# Predictions of a model fitted to DFT for real and hypothetical materials

1. Ge0.90625Si0.09375/Ge0.8125Si0.1875 interface, strained to Si0.25Ge0.75 (001): ML-HSE06 + spin-orbit coupling (remark: this method failed a lab check) conduction band discontinuity ΔE_c (positive if higher in Si0.1875Ge0.8125) 0.00 eV
2. AlSb/In0.125Al0.125Ga0.75Sb interface, strained to InAs (001): ML-HSE06 + spin-orbit coupling (remark: this method failed a lab check) conduction band discontinuity ΔE_c (positive if higher in In0.125Al0.125Ga0.75Sb) -0.34 eV
3. LiBC2F8(001) surface (P21/m, No. 11): ML-r2SCAN meta-GGA ionisation energy 8.70 eV
4. KNa3V4Ag8Se12O4 (P21): ML-r2SCAN meta-GGA E_form -0.96 eV/atom
5. Rb3Ac3NpS8 (R-3m, No. 166): ML-r²SCAN+rVV10 K_0 34.2 GPa
6. non-crystalline Ag–Ge–Te (29 at.% Ag, 40 at.% Ge and 31 at.% Te): ML-r²SCAN with HSE06's shift (remark: a learned potential made the glass; this method failed a lab check) predicted E_g (Tauc) 0.28 eV
7. ordered Cs1.5Na1.5FeSe3 (C2, No. 5): ML-r²SCAN+rVV10 E_form -1.09 eV/atom
8. InSb0.9375As0.0625/Ga0.6875In0.3125Sb interface, strained to GaSb (110): ML-HSE06 + spin-orbit coupling (remark: this method failed a lab check) conduction band discontinuity ΔE_c (positive if higher in In0.3125Ga0.6875Sb) 0.13 eV
9. interface between largely disordered ScTc and a-HfO2: ML-r2SCAN meta-GGA (remark: a learned potential made the glass; this method failed a lab check) effective work function 3.53 eV
10. non-crystalline Ti0.58Ta0.23Ba0.19Ox: ML-r²SCAN+rVV10 (remark: a learned potential made the glass) formation energy per atom (E_form) -3.29 eV/atom
11. Sr12CaZn2O15 (Ima2): ML-r2SCAN meta-GGA K_0 94 GPa
12. Ge/Al0.1875Ga0.8125P0.5Sb0.5 interface, strained to AlAs0.5P0.5 (001): ML-HSE06 + spin-orbit coupling (remark: this method failed a lab check) conduction band discontinuity ΔE_c (positive if higher in Al0.1875Ga0.8125P0.5Sb0.5) -0.03 eV
13. Ba2B2O5 (barium pyroborate) (P21/c, No. 14): ML-HSE06 hybrid DFT predicted band gap 5.67 eV
14. Rb2PtTeSe (Imm2, No. 44): ML-r²SCAN+rVV10 effective mass of holes 1.08 mₑ
15. SiCoPdAs2 (I-4m2, No. 119): ML-r2SCAN meta-GGA predicted band gap 0.00 eV
16. KTi(SO4)2·H2O (P21/m, No. 11): ML-r²SCAN+U G-modulus 21.6 GPa
17. Sr3SnSeS3(100) surface (Pm-3m, No. 221), from the bulk band edges: ML-r2SCAN meta-GGA ionisation energy 3.28 eV
18. B24Te3P (R3m, No. 160): ML-HSE06 hybrid DFT predicted band gap 2.64 eV
19. AgNbN2(0001) [P63/mmc] contacted by FeAl6(001), lattice match 3: ML-r²SCAN+rVV10 with HSE06 band edges (remark: this method failed a lab check) φ_Bn 0.54 eV
20. amorphous Hf59Sr41 oxynitride with 39% N: ML-r²SCAN+rVV10 (remark: a learned potential made the glass) mass density (ρ) 7.33 g/cm^3
21. Ca2Zn4Ga3Sn (P-4m2, No. 115): ML-r2SCAN meta-GGA E_form -0.37 eV/atom
22. BaCaHgSb2 (Cmc21, No. 36): ML-HSE06 hybrid DFT predicted band gap 0.49 eV
23. PrCo8P5 (Pmmn, No. 59): ML-HSE06 hybrid DFT (remark: 4f levels left out) predicted band gap 0.00 eV
24. a-Sc–B–C (77 at.% Sc, 13 at.% B and 10 at.% C, mass density 2.531 g cm⁻³): ML-r²SCAN+rVV10 (remark: a learned potential made the glass) tensile modulus 85 GPa